Approximate values from a learned model for known or invented materials

Task: estimate the ML-r2SCAN meta-GGA result for amorphous SiO2/HfO2 with an oxide layer of 50% Sr and 50% Ga (remark: a learned potential made the glass; this method failed a lab check; the HfO2 is largely crystalline).
Answer: threshold shift -0.62 V

Task: estimate the ML-r2SCAN+U and HSE06 result for rubidium magnesium chloride (P-4c2).
Answer: static permittivity 7

Task: estimate the ML-r2SCAN+rVV10 result for MgIn₄P₄Te (Imm2).
Answer: estimated band gap 1.1 eV

Q: What does ML-HSE06+SOC give for the junction between Hg₀.₁₈₇₅Cd₀.₈₁₂₅S₀.₈₇₅Te₀.₁₂₅ and AlAsSb (Sb fraction 0.5) grown on InP(001) (remark: this method failed a lab check)?
A: The electron barrier from the first layer into the second is 1.2 eV.

Task: estimate the ML-r2SCAN+rVV10 result for the (031) face of TlNdAg₂S₃ (thallium neodymium silver sulfide) (Pnma).
Answer: surface energy 0.6 J/m²

Task: estimate the ML-r2SCAN+U result for the (121) face of Co₃BaS₄ (cobalt barium sulfide) (P2/c) (from the bulk band edges).
Answer: ionization potential 4.9 eV

Task: estimate the ML-r2SCAN+rVV10 with HSE06 band edges result for Li(110) on a LiTaO₃(11−20) substrate.
Answer: electron barrier 0.5 eV

Q: What does ML-r2SCAN meta-GGA give for Sr₂Sc₂O₅ (strontium scandium oxide) (Immm)?
A: The shear modulus is 58 GPa.